Estimates, from a fitted model

For each compound: ML-estimated thermal conductivity λ [W/m·K]; ML-estimated modulus of rigidity [GPa]
SrSm3Fe5As2O18 | 2.8 56
Ca3GaAs3 | 1.8 30.7
GaBr4 | 1.0 4.47
Rb2CoS2 | 1.4 10.6
iron sesquisulfide | 5.1 37.9
Ba5Ga2Bi6 | 0.63 17.3
EuZn3P3 | 3.1 42.9
ZnAsGaS4 | 1.6 19.6
SrPt2S3 | 2.8 17.8
YbTlS2 | 1.4 24.4
Ca2.96Ho1.04Bi3 | 1.3 25.7
Ca3ReF5Br2 [Cmcm] | 1.3 25.0
Cu0.68Ag0.3Cr0.06Sc0.94S2 | 1.3 33.2
Tl3GaAg10Te8 | 0.21 10.3
LaSSb | 12 36.5
Cs2Ga2GeS6 [Fdd2] | 0.9 11.5
Sr2PdO4 | 2.8 57
O0.4Zn1.6Si | 3.8 43.6
Si0.9Ge0.1O2 | 4.1 41.7
W2P2PbO12 | 2.1 44.1
Be2B0.95Au0.05O3F | 10 57
GeSbSe3 | 1.0 16.0
Ta5Se8 | 2.6 41.1
CaTm2Ge2 | 5.8 48.0